Output of a DFT surrogate for real and hypothetical materials

Fe82Co12B6 glass was studied in ML-r²SCAN (remark: a learned potential made the glass), where its density equals 7.68 g/cm³.
Within ML-r²SCAN+rVV10, amorphous Al62Ta30Ge8 oxide (remark: a learned potential made the glass) is found to have a density of 5.17 g/cm³.
HfO2-BaO-La2O3 glass (35.6 mol% BaO and 11.1 mol% La2O3, balance HfO2) was studied in ML-r²SCAN+rVV10 (remark: a learned potential made the glass), where its density equals 7.11 g/cm³.
Within ML-r²SCAN+rVV10, Se48Te19Si18Ge15 glass (remark: a learned potential made the glass) is found to have a density of 4.04 g/cm³.